Estimated by a model fitted to DFT

formula & space group & system & functional & migration barrier [eV] \\
\hline
SnO2 & P42/mnm & Fe migration by the interstitial mechanism, rutile, charge 0 & ML-DFT-r2SCAN & 0.33 \\